These calculated values have been blurred a little, so none is exact.

For Crᵢ migration in α-quartz GeO₂ (P3₁21, doubly positive, unpaired electrons: 4), the barrier to migration in the [0 0 1] direction at the approximate hybrid DFT (HSE06) level of theory is 0.49 eV.
The approximate hybrid DFT (HSE06) functional places the (1+/0) defect level above the top of the valence band for the calcium-chlorine pair (Ca_Ga–Cl_O) in beta-Ga₂O₃ (C2/m) at about 0.1 eV.
If you need the complex binding energy for F_O¹⁺ + Zr_Al¹⁺ ⇌ (F_O–Zr_Al)²⁺ (energy cost of separating the pair) for the fluorine-zirconium pair (F_O–Zr_Al) in alpha-Al₂O₃, approximate DFT (r2SCAN) gives about -0.36 eV.
Estimated (0/1-) defect level below the bottom of the conduction band for the magnesium-sodium pair (Mg_Ti–Na_Sr) in antiferrodistortive TiSrO₃ (remark: sensitive to the host's soft mode; the perfect host can distort, which the reference lacks; the host may rearrange around Mg_Ti–Na_Sr(0); the host may rearrange around Mg_Ti–Na_Sr(-1)) (approximate hybrid DFT (HSE06)): about 2.75 eV.
If approximate HSE06+SOC is used for InGaP (50% In)/InGaAs (18.75% In) grown on AlAs(110), the resulting valence band step from In₀.₁₈₇₅Ga₀.₈₁₂₅As to In₀.₅Ga₀.₅P is about -0.66 eV.
The impurity-vacancy binding energy (positive for attraction) that approximate DFT (r2SCAN) assigns to Re migration by the vacancy mechanism in Mo (Im-3m, bcc, on Mo's site, paired with a vacancy of Mo) is 0.17 eV.
When the carbon-nitrogen pair (C_Ga–Nᵢ) in GaN is treated with approximate DFT (r2SCAN), the (3+/2+) defect level above the top of the valence band is about 0.1 eV.
Within the approximate DFT (r2SCAN) approximation, the energy barrier for three-dimensional migration for gallium-vacancy-assisted migration of gallium-site aluminum in GaP (triply negative) takes the value 1.57 eV.
For reference, the approximate r2SCAN (Ansatz, unrelaxed) n-SBH change for B for Si in plane 3 (site 1, with 4 Si as neighbours) at a contact of amorphous Ti0.33Si0.67 on Si, sample 3 is 0.84 eV.
Here the energy barrier for three-dimensional migration for Asᵢ migration in zincblende BN (F-43m, net charge +5) (remark: In r2SCAN a form with the displaced host atom further from the guest, or the host further rearranged, lies up to 1.0 eV below the lowest compact form) is given by approximate DFT (r2SCAN) as about 7.28 eV.
Turning to a WSeS/Mo₀.₇₅W₀.₂₅S₂ van der Waals heterostructure, the approximate r2SCAN+rVV10 with HSE06 band edges conduction band step from Mo₀.₇₅W₀.₂₅S₂ to WSeS amounts to about 0.18 eV.
[approximate r2SCAN+rVV10 with HSE06 band edges] The conduction band step from CaF₂ to Si₃Ge for P-4m2 Si₃Ge (112) [diamond structure (110)] deposited on Fm-3m CaF₂ (110) is about -1.64 eV.
Checked the approximate r2SCAN+rVV10 with HSE06 band edges valence band step from La₂Hf₂O₇ to Cs₂ZrCl₆ for Fm-3m Cs2ZrCl6(110) on Fd-3m La2Hf2O7(110) and got about -1.4 eV.
Modelling a Σ3(112) grain boundary in Cu with S at interstitial site 1, O at interstitial site 2 and substitutional O at the tight site with approximate DFT (r2SCAN), one finds that the GB segregation energy E_seg per defect is about -0.7 eV.
Within approximate hybrid DFT (HSE06), the (2-/3-) defect level above the top of the valence band for the strontium-tungsten pair (Sr_Hf–W_Hf) in ordered Hf₀.₅Zr₀.₅O₂ (Pc, compositionally ordered alloy) comes to 4.99 eV.
Within approximate DFT (r2SCAN), the dopant segregation energy (interface minus Si bulk) for tin substituted for germanium or silicon at the interface of Si₀.₅Ge₀.₅ grown on Si(111) (0.65×10¹⁴ atoms/cm²) (remark: the alloy is an ordered stand-in) comes to about 0.0 eV.
Question: For Ge/Zn₀.₈₁₂₅Cd₀.₀₆₂₅Mg₀.₁₂₅Se grown on Ge(110) (remark: this method failed a lab check: barrier for electrons), what is the conduction band step from Ge to Zn₀.₈₁₂₅Cd₀.₀₆₂₅Mg₀.₁₂₅Se in approximate HSE06+SOC? Answer: 0.38 eV.
The approximate DFT (r2SCAN) data give the highest solute-jump saddle-point energy Esp for arsenic-vacancy-assisted migration of arsenic-site nitrogen in GaAs (singly negative) (remark: The lowest form's or the saddle's largest moves, in the smaller cell and then in HSE06, add up to over 0.8 Å, so HSE06's value is less sure) as about 2.1 eV.
